Estimated by a model fitted to DFT

LuRh₂(111) on WB₂(0001)
functional: ML-r2SCAN+rVV10
work of separation (WoS): 5.6 J m-2

CaF₂(111) on Sr₂PdO₃(101)
functional: ML-r2SCAN+rVV10
work of separation (WoS): 0.8 J m-2